{"formula": "CaHfO₃/Ba₀.₅Sr₀.₅TiO₃ on CaSnO₃(001)", "xc": "an ML model of a dielectric-dependent hybrid + spin-orbit coupling", "remark": "this method failed a lab check", "electron barrier from the first layer into the second [eV]": -2.7}
{"formula": "NaSbO3/Sr0.5Pb0.5Hf0.5Ti0.5O3 on PbGeO3(001)", "xc": "an ML model of a dielectric-dependent hybrid + spin-orbit coupling", "remark": "this method failed a lab check", "electron barrier from the first layer into the second [eV]": 1.6}
{"formula": "NaTa0.25Nb0.75O3/SrTi0.75Ge0.25O3 on PbTiO3(001)", "xc": "an ML model of a dielectric-dependent hybrid + spin-orbit coupling", "remark": "this method failed a lab check", "electron barrier from the first layer into the second [eV]": 0.3}
{"formula": "β-Al₀.₅Ga₁.₅O₃/β-Al₀.₅In₀.₂₅Ga₁.₂₅O₃ on β-In₀.₂₅Ga₁.₇₅O₃(010)", "xc": "an ML model of a dielectric-dependent hybrid + spin-orbit coupling", "remark": "this method failed a lab check", "electron barrier from the first layer into the second [eV]": -0.2}